Estimated by a model fitted to DFT

* VRh3(110) on TiTc(111): surrogate r2SCAN+rVV10 work of separation 5.59 J/m²
* hexagonal BN(0001) on Li2CeP2(0001): surrogate r2SCAN+rVV10 work of separation 0.37 J/m²
* TaSi2(0001) on Nb4N5(100): surrogate r2SCAN+rVV10 work of separation 2.6 J/m²
* Li(110) on HfO2(110) (polar orthorhombic hafnia structure): surrogate r2SCAN+rVV10 (remark: this method failed a lab check: a work of adhesion's change between two substrates) work of separation 1.61 J/m²
* Cu6Sn5(100) on YNi2(110): surrogate r2SCAN+rVV10 work of separation 3 J/m²
* Pmmn RuB2(110) on Cmc21 Sr2Nb2O7(010): surrogate r2SCAN+rVV10 (remark: this method failed a lab check: work of separation) work of separation 1.28 J/m²
* V3S(110) on cubic GaN(110): surrogate r2SCAN+rVV10 (remark: this method failed a lab check: work of separation) work of separation 2.53 J/m²
* Hf(0001) bonded to Hf-terminated SrHfO3(010): surrogate r2SCAN+rVV10 (remark: this method failed a lab check: a work of adhesion's change between two substrates) work of separation 1.97 J/m²